At the ML-r²SCAN+rVV10 level, La2O3 (0001) (P-3m1)/CaTiO3 (100) (Pnma) (remark: this method failed a lab check) shows a work of interfacial separation of 1.47 J/m2.

According to ML-r²SCAN+rVV10, Zr (0001) (P63/mmc)/BiVO4 (010) (C2/c) (remark: this method failed a lab check) has a work of interfacial separation of 3.68 J/m2.

At the ML-r²SCAN+rVV10 level, Ta (110) (Im-3m)/VIr3 (100) (Pm-3m) (remark: this method failed a lab check) shows a work of interfacial separation of 6.45 J/m2.

At the ML-r²SCAN+rVV10 level, Pm-3m Sc3InN(110) on P63/mcm Zr5Si3(10-10) (remark: this method failed a lab check) shows a work of interfacial separation of 2.87 J/m2.

At the ML-r²SCAN+rVV10 level, Sr3SnO (100) (Pm-3m)/BaO (100) (Fm-3m), lattice match 2 (remark: this method failed a lab check) shows a work of interfacial separation of 0.73 J/m2.

According to ML-r²SCAN+rVV10, P-3m1 MgBe2N2(0001) on I-43d Bi4Si3O12(110) (remark: this method failed a lab check) has a work of interfacial separation of 0.89 J/m2.

According to ML-r²SCAN+rVV10, Rh (111) (Fm-3m)/TaP (101) (I41md) (remark: this method failed a lab check) has a work of interfacial separation of 4.45 J/m2.

At the ML-r²SCAN+rVV10 level, P4/nmm AgLaOS(001) on P-4m2 AlGaAs2(112) [zincblende (110)] (remark: this method failed a lab check) shows a work of interfacial separation of 0.96 J/m2.

According to ML-r²SCAN+rVV10, LaBi (100) (Fm-3m)/CaSe (100) (Fm-3m) (remark: this method failed a lab check) has a work of interfacial separation of 0.67 J/m2.

At the ML-r²SCAN+rVV10 level, Nb3Se4 (10-10) (P63/m)/Ti5Si3 (10-10) (P63/mcm) (remark: this method failed a lab check) shows a work of interfacial separation of 2.48 J/m2.

According to ML-r²SCAN+rVV10, R-3m NaErS2(0001) on Fm-3m Au(111), fit 2 (remark: this method failed a lab check) has a work of interfacial separation of 0.54 J/m2.

According to ML-r²SCAN+rVV10, InBi (001) (P4/nmm)/MoN (11-20) (P63mc) (remark: this method failed a lab check) has a work of interfacial separation of 1.50 J/m2.

At the ML-r²SCAN+rVV10 level, La2SiO5 (010) (P21/c)/VS2 (0001) (P63/mmc), lattice match 2 (remark: this method failed a lab check) shows a work of interfacial separation of 0.36 J/m2.

According to ML-r²SCAN+rVV10, Fm-3m HfN(100) on Fm-3m K2Te(110) (remark: this method failed a lab check) has a work of interfacial separation of 0.59 J/m2.

According to ML-r²SCAN+rVV10, Sb2Te3 (0001) (R-3m)/BeS (100) (F-43m) (remark: this method failed a lab check) has a work of interfacial separation of 0.33 J/m2.

According to ML-r²SCAN+rVV10, CaSnO3 (0001) (R-3)/GeO2 (100) (P42/mnm) (remark: this method failed a lab check) has a work of interfacial separation of 0.38 J/m2.